Surrogate-model predictions

F in place of one O atom beside substitutional As on the O sublattice in beta-Ga2O3 [C2/m] was studied in ML-HSE06 (remark: shallow levels aren't counted), where its thermodynamic +2/+1 level above the valence band equals 2.04 eV.